These calculated values have been blurred a little, so none is exact

## α-quartz SiO2 (space group P3221), Ga on Si's site next to Ga on Si's site
approximate HSE06 results
remark: the host may rearrange around Ga_Si–Ga_Si(+1)
(+1/0) level measured from the valence band maximum: 0.22 eV

## 4H-SiC, B_C-Si_C pair
approximate HSE06 results
transition level above valence band (+1/0): 0.86 eV

## HfZrO4 (space group Pc), Y_Zr substitutional defect with the Sc-on-Hf substitution as its nearest neighbour, an ordered alloy
approximate HSE06 results
remark: the host may rearrange around Sc_Hf–Y_Zr(+2); the host may rearrange around Sc_Hf–Y_Zr(+1)
+2/+1 charge-state transition energy above the VBM: 0.67 eV

## silicon, Co_i interstitial
approximate HSE06 results
+1/0 level, VBM-referenced: 1.48 eV